Values estimated by a neural network for materials that may not exist (not calculations)

[ML-r²SCAN] SrTm2O4 (strontium thulium oxide) (#63): modulus of rigidity = 73 GPa
[ML-r²SCAN] Be2SiC2 (#73): formation enthalpy = -0.1 eV atom⁻¹
[ML-HSE] NaFeOCl2 (#57): estimated energy gap = 3.5 eV
[ML-GW (G₀W₀@r2SCAN)] Na2CdSiO4 (#7): estimated energy gap = 5.4 eV
[ML-r2SCAN+rVV10] KF(100)/CaO(100) interface (remark: this method failed a lab check): W_sep = 0.4 J/m^2
[ML-r²SCAN] BeZrWN4 (beryllium zirconium tungsten nitride) (#91): estimated energy gap = 1.1 eV
[ML-r2SCAN+U on a learned potential's paths] CoSnF7 (cobalt tin fluoride) (#2), vacancy-mediated fluorine self-diffusion, ion charge: -1, path: the easiest: migration energy = 0.6 eV
[ML-r²SCAN] a-SiO2/a-HfO2 heterostructure with a ternary oxide interlayer of 75 cation% Na and 25 cation% Mo (remark: a learned potential made the glass; this method failed a lab check; the HfO2 is largely crystalline): ΔVt = -1.40 V